* LaHP2O7·3H2O (Aea2): ML-r2SCAN+rVV10 electron effective mass 17.4 m_e
* Cu2OS2Zr (C2/m): ML-DFT-r2SCAN electron effective mass 1.19 m_e
* K2O2SV (Cmcm): ML-r2SCAN+rVV10 electron effective mass 2.9 m_e
* SnNb2O6 (tin niobate) (R3): ML-DFT-r2SCAN electron effective mass 4.9 m_e
* K2LiO9Sb3 (C2/c): ML-DFT-r2SCAN electron effective mass 0.45 m_e
* CuAu2TaTe4 (P-42m): ML-r2SCAN+rVV10 electron effective mass 0.87 m_e
* CsW3O6 (cesium tungsten oxide) (C2/m): ML-r2SCAN+U electron effective mass 5.1 m_e
* Cl5K2OTc (Pnma): ML-r2SCAN+rVV10 electron effective mass 9.9 m_e
* Zr8Br4Cl5F15 (P21/c): ML-r2SCAN+rVV10 electron effective mass 13.0 m_e
* Sr3Al2MoO8 (P-3m1): ML-r2SCAN+U electron effective mass 4.1 m_e
* Cs2Rb4Nd3Cl15 (cesium rubidium neodymium chloride) (Immm): ML-r2SCAN+rVV10 electron effective mass 2.03 m_e
* Ba10IO18TaTl6 (P2_1): ML-DFT-r2SCAN electron effective mass 0.95 m_e